Machine-learning estimates, not calculations

wurtzite AlN in P63mc, Fe in place of one Al atom paired with Ti at an Al site by surrogate HSE06 (remark: shallow levels aren't counted) -> E(-1/-2) − E_VBM 5.47 eV
diamond, Li on C moving with a neighbouring V_C [+1] by surrogate r2SCAN -> energy barrier for diffusion (excluding formation) 6.56 eV